| formula | symmetry | system | method | remark | result |
|---|---|---|---|---|---|
| Sr2LaNpTa2O11 | P21/c, monoclinic | - | ML-r2SCAN+U | - | formation energy -3.48 eV per atom |
| ZrNi on Si(001), with segregated Be | - | - | ML-r2SCAN with HSE06 band edges | this method failed a lab check | electron barrier 0.38 eV |
| InCo4CuPd | F222 | - | ML-DFT (PBEsol) | - | shear modulus 58 GPa |
| MgTe | F-43m, cubic | O_{Te} | ML-r2SCAN+rVV10 with HSE06 band edges | further charges may be stable | transition level above valence band (+1/0) 0.15 eV |
| non-crystalline Se-Sb-Si (18 at.% Sb and 7 at.% Si, balance Se) | - | - | ML-r2SCAN+D3 | a learned potential made the glass | estimated gap without tail states 1.27 eV |
| K(110) on SrHfO3(001) (orthorhombic perovskite structure) | - | - | ML-r2SCAN+rVV10 | this method failed a lab check | work of separation 0.51 J/m² |
| BiGaCl4 | P-4, tetragonal | (1 1 1) slab, from the bulk band edges | ML-HSE06 hybrid DFT | - | ionization potential 6.96 eV |
| Y2Cd3In4S12 | Ama2, orthorhombic | - | ML-r2SCAN meta-GGA | - | estimated band gap 2.01 eV |
| C10H13ISeMg | P-1, triclinic | - | ML-r2SCAN+rVV10 | - | bulk modulus 10.5 GPa |
| junction between Ga0.25In0.75As and Ge0.6875Si0.3125, pseudomorphic on Si0.75Ge0.25(001) | - | - | ML-HSE06+SOC | this method failed a lab check | hole barrier from the first layer into the second 0.03 eV |
| SrLi2GeS4 | P3221, trigonal | (10-10) slab | ML-r2SCAN+rVV10 | - | ionization potential 5.29 eV |
| non-crystalline scandium lanthanum germanium oxide (La/(Sc+La+Ge) = 0.31, Ge/(Sc+La+Ge) = 0.25) | - | - | ML-r2SCAN+rVV10 | a learned potential made the glass | formation energy -3.26 eV/atom |
| junction between Ga0.3125Al0.6875As and Al0.5Ga0.5As0.75Sb0.25, pseudomorphic on Al0.1875Ga0.8125P(110) | - | - | ML-HSE06+SOC | this method failed a lab check | electron barrier from the first layer into the second -0.06 eV |
| non-crystalline SiTaON (27 at.% Si, 7.2 at.% Ta, 53.3 at.% O and 12.5 at.% N) | - | - | ML-r2SCAN meta-GGA | a learned potential made the glass | formation energy -2.47 eV/atom |
| Sr3Ca8Ge4PbS16 | P-4, tetragonal | - | ML-HSE06 hybrid DFT | - | estimated band gap 2.15 eV |
| RbSn6Te8 | P-3, trigonal | (10-10) slab | an ML model of the study of adsorption in HSE06 (starting from r2SCAN's structures) | - | adsorption energy of OH by HSE06 0.22 eV |